Surrogate-model predictions

monoclinic Ga2O3, Ge on the Ga site next to a Nb_Ga substitution
functional: ML-HSE06
remark: shallow levels aren't counted
transition level above valence band (+2/+1): 3.26 eV

silicon, nearest-neighbour configuration of the Ge_Si substitutional defect and one Mn atom in an interstitial position
functional: surrogate HSE06
remark: shallow levels aren't counted
+2/+1 charge-state transition energy above the VBM: 0.34 eV

2H-MoS2, complex of a Li_Mo substitution and Zr at a Mo site
functional: estimated HSE06
remark: shallow levels aren't counted
-2/-3 thermodynamic level (from VBM): 0.99 eV

zinc-blende ZnS, As occupying one Zn site and the Y_Zn substitutional defect side by side
functional: ML-HSE06
remark: shallow levels aren't counted
+2/0 level relative to the VBM: 1.72 eV

wurtzite AlN, nearest-neighbor pair of Ti replacing an Al atom and a Na atom occupying an Al site
functional: ML-predicted HSE06
remark: shallow levels aren't counted
transition level above valence band (0/-1): 1.22 eV

CaF2 in Fm-3m, first-neighbour pair formed by an interstitial N atom and Na occupying one Ca site
functional: estimated HSE06
remark: shallow levels aren't counted
+2/+1 charge-state transition energy above the VBM: 1.32 eV

4H-SiC in P63mc, Ga on Si's site next to vanadium (V, which isn't a vacancy) on Si's site
functional: surrogate DFT-HSE06
remark: shallow levels aren't counted
transition level above valence band (-1/-2): 2.56 eV

tetragonal SrTiO3 in I4/mcm, Be_Ti substitution paired with a Li_Ti substitution
functional: estimated HSE06
remark: shallow levels aren't counted
-1/-3 thermodynamic level (from VBM): 1.08 eV